According to ML-HSE06, Na4OIBr(100) surface [I4mm] (from the bulk band edges) has a valence band maximum below the vacuum level of 5.04 eV. According to ML-r2SCAN, a (001) slab of LiFeO$_{2}$ [Pnma] (from the bulk band edges) has a valence band maximum below the vacuum level of 5.80 eV. At the ML-r2SCAN+rVV10 level, hexagonal palladium silicide (0001) deposited on orthorhombic rhodium(III) oxide (100) (remark: this method failed a lab check) shows an ideal work of separation of 2.73 J m⁻². According to ML-r2SCAN, PtAl2 on AlN(10-10) has an areal energy density of the interface of 2.03 J m⁻².